# ML estimates for possibly hypothetical materials (not calculations)

[ML-r2SCAN+U] triclinic Ca2LaTaO6 [No. 2]: formation energy = -3.49 eV per atom
[ML-r2SCAN] Y4PdRh3 [P2/m]: formation energy = -0.87 eV per atom
[ML-r2SCAN] orthorhombic Y2PtNi [No. 26]: formation energy = -0.86 eV per atom
[ML-r2SCAN] cubic BaCe2PN5 [No. 197]: formation energy = -1.38 eV per atom
[ML-r2SCAN] trigonal ordered Ca0.5Sr0.5Co2P2 [No. 156]: formation energy = -0.80 eV per atom
[ML-r2SCAN] Zr7In2 [R3m]: formation energy = -0.19 eV per atom
[ML-r2SCAN] K2NbPt9Si5 [C2]: formation energy = -0.67 eV per atom
[ML-r2SCAN+rVV10] orthorhombic Sn2SiO6 [No. 62]: formation energy = -2.22 eV per atom